Wherever a method is named below, the value is a machine-learned estimate of what it would give, not a calculation or measurement. Some random noise has been added.

Next is Cu(001) on FeSi-type CoSi(110) with chlorine impurities at 7.4e14 cm⁻² where the two meet (remark: not checked against measurements), where estimated r²SCAN puts the relaxed film-substrate work of separation at about 0.1 J m-2.
In the estimated r²SCAN description of ζ-Fe2N-type W2C(101) coated with Zn(0001), with oxygen at 12.9 atoms per nm² at the boundary (remark: not checked against measurements), the relaxed work of adhesion is 0.4 J m-2.
Within the estimated r2SCAN+rVV10 approximation, the separation energy per unit area (after relaxation, impurity kept on the side that minimizes the energy) for an interface holding chlorine at 0.94 monolayer coverage between Au(001) and Si-terminated FeSi-type CoSi(111) (remark: this method has passed no lab check, and failed one on pairs that react) takes the value 0.9 J m-2.
For reference, the estimated r2SCAN+rVV10 relaxed adhesion energy (work per area to split the interface, minimized over which surface keeps the impurity) for the Ir(111)/Al-terminated 312 MAX-type Ti3AlC2(0001) stack with 1.1e15 atoms/cm² of oxygen between the layers (remark: this method has passed no lab check, and failed one on pairs that react) is 3.5 J m-2.
